# Neural-network predictions for real and hypothetical materials

ML-hybrid DFT (HSE06) run on As4CdIn4Se (space group No. 160), (11-20) surface plane, from the bulk band edges finished: ionization energy = 5.28 eV
ML-r2SCAN+U run on K2Ca(CO3)2 (space group R-3m) finished: estimated band gap = 4.83 eV
ML-RPBE run on Cu2Mo2O5 (space group No. 12), (100) surface plane finished: adsorption energy of Cl by RPBE = -0.58 eV
ML-DFT (r2SCAN) run on PdPt3Rh2 (space group No. 164) finished: plasma frequency = 6.81 eV
ML-r2SCAN+rVV10 run on Au2Bi4Rh (space group No. 12) finished: shear modulus = 22.5 GPa
ML-r2SCAN+rVV10 run on Be3CdO12Ti2Zr2 (space group No. 1) finished: estimated band gap = 3.23 eV
ML-r2SCAN+rVV10 with HSE06 band edges run on HfO2 (001) (P42/nmc) grown on Pb2O3 (10-1) (P21/c) finished: valence offset (film less substrate) = -1.27 eV
ML-DFT (r2SCAN) run on AcCa4Ir (space group No. 87) finished: estimated band gap = 0.00 eV